Estimates for ideal, clean interfaces

compound, functional, remark, result
hexagonal Zr5Si3 (0001) on top of rhombohedral TlBiTe2 (01-12), ML-estimated r2SCAN+rVV10, this method failed a lab check: work of separation, work of separation per unit area 2.24 J m-2
Fm-3m ThN(100) on P4/mbm Ta3B2(100), ML-estimated r2SCAN+rVV10, -, work of separation per unit area 2.37 J m-2
cubic Ir (111) on top of cubic DyH2 (111), ML-estimated r2SCAN+rVV10, -, work of separation per unit area 3.73 J m-2
Os(0001) on GeO2(100) (rutile structure), ML-estimated r2SCAN+rVV10, this method failed a lab check: a work of adhesion's change between two substrates, interface separation energy 1.34 J m-2
tetragonal HfSiS (001) on top of cubic Ca3SnO (110), ML-estimated r2SCAN+rVV10, this method failed a lab check: work of separation, work of separation per unit area 0.74 J m-2
tetragonal NbPd3 (101) on top of orthorhombic GeF2 (011), ML-estimated r2SCAN+rVV10, this method failed a lab check: work of separation, work of separation per unit area 2.7 J m-2
monoclinic BiVO4 (11-1) on top of hexagonal CdS (11-20), ML-estimated r2SCAN+rVV10, -, work of separation per unit area 0.5 J m-2
Pm-3m Sr3BiN(110) on Fdd2 Au2O3(010), ML-estimated r2SCAN+rVV10, -, work of separation per unit area 2.62 J m-2
cubic LaBi (100) on top of cubic V3Si (100), ML-estimated r2SCAN+rVV10, -, work of separation per unit area 2.44 J m-2
hexagonal Hf5Ge3 (10-10) on top of cubic ZrMo2 (110), ML-estimated r2SCAN+rVV10, -, work of separation per unit area 5.63 J m-2
trigonal SrMg2Bi2 (0001) on top of rhombohedral BaSiF6 (11-20), ML-estimated r2SCAN+rVV10, -, work of separation per unit area 0.52 J m-2
tetragonal Nb3Si2 (111) on top of cubic KF (100), ML-estimated r2SCAN+rVV10, this method failed a lab check: work of separation, work of separation per unit area 0.56 J m-2
hexagonal Cr2AlC (10-10) on top of tetragonal Pt2Si (112), ML-estimated r2SCAN+rVV10, -, work of separation per unit area 2.19 J m-2
Fm-3m DyH2(110) on R-3m B6P(10-11), ML-estimated r2SCAN+rVV10, this method failed a lab check: work of separation, work of separation per unit area 2.37 J m-2
Pm-3n V3Sb(110) on Pa-3 PdAs2(110), ML-estimated r2SCAN+rVV10, -, work of separation per unit area 4.19 J m-2
cubic LaRu2 (111) on top of TiSi2 (001) (Fddd), ML-estimated r2SCAN+rVV10, -, work of separation per unit area 2.89 J m-2
orthorhombic ScAlO3 (100) on top of cubic AlAs (110), ML-estimated r2SCAN+rVV10, -, work of separation per unit area 0.9 J m-2
cubic ZrCoBi (110) on top of cubic ZnRh2O4 (110), ML-estimated r2SCAN+rVV10, -, work of separation per unit area 3.47 J m-2
P4/mmm CuAu(110) on P63/mmc Re(10-10), ML-estimated r2SCAN+rVV10, -, work of separation per unit area 3.63 J m-2
P21/m HfTe3(001) on Cmcm Zr3AlN(001), ML-estimated r2SCAN+rVV10, -, work of separation per unit area 1.99 J m-2
I4/mmm Bi2O2Te(112) on Fd-3m Gd2Ti2O7(100), ML-estimated r2SCAN+rVV10, -, work of separation per unit area 0.96 J m-2
R-3m MoB2(10-14) on P21/c Ba2Bi2O5(100), ML-estimated r2SCAN+rVV10, this method failed a lab check: work of separation, work of separation per unit area 1.51 J m-2
Pm-3m ErMg(110) on I4/mmm Ba2ZrO4(110), ML-estimated r2SCAN+rVV10, this method failed a lab check: work of separation, work of separation per unit area 1.57 J m-2
cubic CoSi (100) on top of cubic PbSe (100), ML-estimated r2SCAN+rVV10, this method failed a lab check: work of separation, work of separation per unit area 1.41 J m-2